Estimates for ideal, clean interfaces

Calculations on CsICl2(10-11) covered by Zn2SnO4(010) [spinel (110)] with ML-predicted r2SCAN+rVV10 yield a work of separation of 1 J m⁻².